Surrogate-model predictions for known or invented materials.

Calculations on V_H in C₁₀H₁₈N₂O₈Cu [P2₁/c, #14] with ML-r2SCAN+rVV10 with HSE06 band edges (remark: further charges may be stable) yield a (1+/0) charge transition level above the VBM of 0.7 eV.
With ML-HSE06 hybrid DFT, we obtain for S on P's site in C2H8N5O3P [P21/c] (remark: further charges may be stable) a (1+/0) charge transition level above the VBM of 2.8 eV.
Calculations on Mn on Y's site in Ba3Y2Al3As4N3 [P1] with ML-r2SCAN with HSE06 band edges (remark: further charges may be stable) yield a (1+/0) charge transition level above the VBM of 0.2 eV.
Calculations on Zn_Te in ordered Mg₀.₅Zn₀.₅Te [Pmc2₁, #26] with ML-HSE06 hybrid DFT (remark: further charges may be stable) yield a (1+/0) charge transition level above the VBM of 1.2 eV.